Surrogate-model predictions

Within ML-estimated HSE06, Sb at a Si site next to a W_Si substitution in diamond cubic Si (space group Fd-3m) is found to have a binding energy (positive if they attract) (Sb_Si(+1) + W_Si(+2) → Sb_Si–W_Si(+3)) of -0.82 eV. Ta on Ga's site next to interstitial Be in wurtzite GaN was studied in ML-predicted HSE06, where its binding energy (attraction positive) for Ta_Ga(+2) + Be_i(+2) → Ta_Ga–Be_i(+4) equals -1.7 eV.